## CaS (space group P63mc), interstitial Ca
ML-r2SCAN with HSE06 band edges results
remark: further charges may be stable
ε(+/0) − E_v: 3.80 eV

## nickel oxide (space group Fm3̄m), (221) facet
an ML model of the study of adsorption in HSE06 (starting from r2SCAN's structures) results
adsorption energy E_ads of S at the HSE06 level: 0.10 eV

## Bi₆Ca₄O₁₃ (space group Amm2)
ML-r2SCAN+rVV10 results
bulk modulus B: 63 GPa

## MoCo₃F₁₀ (space group R3)
ML-r2SCAN+U results
effective mass (holes): 28.0 m_e